ML-HSE06 predicts that Ti3CoSi2C in Fd-3m has an estimated E_gap of 0.00 eV.
ML-HSE06 gives CuMgRbS2 in R3m an estimated E_gap of 2.83 eV.
ML-HSE06 gives ordered Cd0.5Zn0.5I2 in I41cd an estimated E_gap of 3.61 eV.
ML-HSE06 gives CsF24Na9Ru3Sn in Cm an estimated E_gap of 2.39 eV.
ML-DD-RSH-CAM with spin-orbit coupling predicts that AgGeRbS4Sr in P-1 has an estimated E_gap of 3.79 eV.
ML-HSE06 predicts that O6Os2Sr in R32 has an estimated E_gap of 1.79 eV.
ML-HSE06 gives Br6HfNa in I4/m an estimated E_gap of 0.25 eV.
ML-HSE06 predicts that CoIn3P4 in Pmn21 has an estimated E_gap of 0.53 eV.
ML-HSE06 predicts that CaH10O2S2 in C2 has an estimated E_gap of 5.04 eV.
ML-HSE06 predicts that KTlSiS3 in P-1 has an estimated E_gap of 3.26 eV.
ML-HSE06 predicts that Na3ScTe6Y2 in P-6m2 has an estimated E_gap of 1.63 eV.
ML-GW (G₀W₀@r2SCAN) gives ceria in P42/mnm an estimated E_gap of 3.84 eV.